formula  space group  functional  remark  result
a-Hf-Nb-Zr-O (cation ratio Hf:Nb:Zr = 80:14:6)  -  ML-r2SCAN+rVV10  a learned potential made the glass  mean bond length 2.093 Å
monoclinic RbCuF4  P2_1/c  ML-r2SCAN meta-GGA  -  electron mass (along c) 3.4 m_e